According to ML-DFT-HSE06, monoclinic Ca₂TmSbS₆ in P2₁/c, No. 14 (remark: 4f levels left out) has a predicted band-gap energy of 2.01 eV.
According to ML-r2SCAN+rVV10, ML WSi₂N₄ contacted by Re(101̄0) has a work of separation without relaxation of 0.52 J m⁻².
At the ML-r2SCAN+rVV10 with HSE06 band edges level, Au(001) bonded to Sn-terminated orthorhombic perovskite-structured CaSnO₃(010) shows a φ_Bn of 1.85 eV.
According to ML-r2SCAN+rVV10 with HSE06 band edges, monoclinic Al₂O₃(100) on top of RbLaO₂(0001) has a valence band offset ΔE_v (positive if lower in the substrate) of -5.00 eV.
According to ML-DFT-r2SCAN, orthorhombic Ni₉Pt₄ in Cmcm, No. 63 has an incompressibility of 223 GPa.
According to ML-DFT-r2SCAN, monoclinic Cs₂PbS₂ in P2₁/c, No. 14 has a clamped-ion permittivity ε_∞ computed with the r2SCAN functional of 4.26.
At the ML-r2SCAN+rVV10 with HSE06 band edges level, ilmenite-type CaSnO₃(011̄2) on top of Cs₂S(001) shows a valence band offset ΔE_v (positive if lower in the substrate) of -2.35 eV.
According to ML-DFT-HSE06, a substitutional Sr impurity at the Ag site in triclinic Ag₁₀Si₄O₁₃ in P1̄, No. 2 (remark: further charges may be stable) has a (0/+) CTL above the VBM of 1.60 eV.
According to ML-r2SCANh, cubic Lu₂BaO₄ in P2₁3, No. 198 (remark: without LO-TO splitting) has a highest phonon wavenumber at q = 0 (without LO–TO splitting) of 649 cm-1.
According to ML-DFT-r2SCAN, a (111̄) slab of monoclinic Sr₈Ca₇AgO₁₆ in C2/m, No. 12 has an ionization potential (IP) of 3.31 eV.
At the ML-DFT-r2SCAN level, the (112) surface of TiAl in P4/mmm shows a work function of 3.93 eV.
At the ML-r2SCAN on a learned potential's paths level, Bi vacancy diffusion in orthorhombic Bi₃AsP₂O₁₂ in Immm, No. 71 (ion charge: 3, path: the easiest) shows an E_mig of 2.49 eV.
At the ML-r2SCAN+rVV10 level, bilayer ScAgP2Se6 (remark: this method failed a lab check) shows a work of adhesion (W_ad) of 0.253 J m⁻².
According to ML-DFT-r2SCAN, the (50-52) surface of SmPt4Al6 in P-6m2 has an E_surf of 1.54 J m⁻².
At the ML-r2SCAN+rVV10 level, Al3Pd7Se11S2 in P21 shows an incompressibility of 70 GPa.
At the ML model of the study of adsorption in HSE06+D4 (starting from r2SCAN's structures) level, a (021) slab of orthorhombic Ti₅VN₄ in Pmmm, No. 47 shows a HSE06-D4 adsorption energy of OH of -2.27 eV.